- a-Hf$_{23}$Ti$_{10.3}$O$_{66.7}$: ML-r2SCAN+rVV10 (remark: a learned potential made the glass) modulus of elasticity 143 GPa